Surrogate-model predictions

ML-r²SCAN+rVV10 run on Ti2AlC(0001) [P63/mmc]/KYS2(10-11) [R-3m] (remark: this method failed a lab check: work of separation) finished: ideal work of separation (W_sep) = 1.5 J/m^2
ML-r²SCAN+rVV10 run on SrHg(110) [Pm-3m]/Cu(100) [Fm-3m] finished: ideal work of separation (W_sep) = 2.11 J/m^2
ML-r²SCAN+rVV10 run on Er(0001) [P63/mmc]/MgCl2(0001) [P-3m1] (remark: this method failed a lab check: work of separation) finished: ideal work of separation (W_sep) = 0.42 J/m^2
ML-r²SCAN+rVV10 run on I4/mmm Ca4As2O(101) on P4/mmm K2PdCl4(100) finished: ideal work of separation (W_sep) = 0.72 J/m^2
ML-r²SCAN+rVV10 run on I-42m Zr3GeO8(101) on Pmc21 ScAlN2(100) [wurtzite (11-20)] finished: ideal work of separation (W_sep) = 2.06 J/m^2
ML-r²SCAN+rVV10 run on Pnma Co2Si(001) on Fm-3m Pb(100) finished: ideal work of separation (W_sep) = 1.98 J/m^2
ML-r²SCAN+rVV10 run on ZnGeAs2(100) [I-42d]/AlInN2(100) [Pmc21] [wurtzite (11-20)] finished: ideal work of separation (W_sep) = 1.54 J/m^2
ML-r²SCAN+rVV10 run on TiSi(001) [Pnma]/AgYTe2(100) [P-421m] (remark: this method failed a lab check: work of separation) finished: ideal work of separation (W_sep) = 0.9 J/m^2